Crystal; Space group; Functional; Plasma frequency ωp [eV]
LiFe2P2; I4/mmm; ML-r2SCAN+rVV10; 2.44